Estimated by a model fitted to DFT

compound	system	functional	binding energy E$_b$ for F$_{i}^{-1}$ + vanadium$_{i}^{+1}$ → (F$_{i}$-vanadium$_{i}$)$^{0}$ (isolated defects minus complex) [eV]
diamond cubic Si	F interstitial defect paired with a vanadium interstitial defect	surrogate HSE06	1.31